Estimates, from a fitted model

For each compound: ML-estimated enthalpy of formation [eV/at.]; ML-estimated bulk modulus B [gigapascals]
Mg24Zr5: -0.03, 49.7
YF2: -3.7, 85
Li2FeGeBr6: -1.1, 19.2
LuF2: -3.6, 88
CrRh: -0.10, 203
Na3BaH5: -0.40, 24.4
Ag12Sb4S13: -0.21, 27.3
Ho2Te4S11: -0.65, 27.7